compound & theory & remark & separation work [J m-2] \\
\hline
La(111) on RuO2(100) (rutile structure) & ML-r2SCAN+rVV10 & this method failed a lab check & 5.04 \\
rhodium (111)/molybdenum monoboride (110) (α-MoB structure) interface & ML-r2SCAN+rVV10 & this method failed a lab check & 4.61 \\
tungsten (110)/ZrO2-terminated barium zirconate (001) (cubic perovskite structure) interface & ML-r2SCAN+rVV10 & this method failed a lab check & 1.68 \\
tin (100)/dititanium nitride (111) (anti-rutile structure) interface & ML-r2SCAN+rVV10 & this method failed a lab check & 1.90 \\
Co(0001) on W2C(101) (ζ-Fe2N structure) & ML-r2SCAN+rVV10 & this method failed a lab check & 4.16 \\
osmium (0001)/sodium chloride (001) (rock salt structure) interface & ML-r2SCAN+rVV10 & this method failed a lab check & 0.45 \\
copper (111)/lead tungstate (101) (scheelite structure) interface & ML-r2SCAN+rVV10 & this method failed a lab check & 0.61 \\
ruthenium aluminide (110)/titanium monosilicide (110) (FeB structure) interface & ML-r2SCAN+rVV10 & this method failed a lab check & 3.66 \\
lithium (110)/scandium disilicate (110) (thortveitite structure) interface & ML-r2SCAN+rVV10 & this method failed a lab check & 1.00 \\
La(111) on Pd2Si(10−11) (Fe2P structure) & ML-r2SCAN+rVV10 & this method failed a lab check & 2.95 \\
copper (001)/zirconia (100) (polar orthorhombic hafnia structure) interface & ML-r2SCAN+rVV10 & this method failed a lab check & 1.11 \\
CuPd(110) on Al-ended LiAlO2(101) (γ-LiAlO2 structure) & ML-r2SCAN+rVV10 & this method failed a lab check & 1.41 \\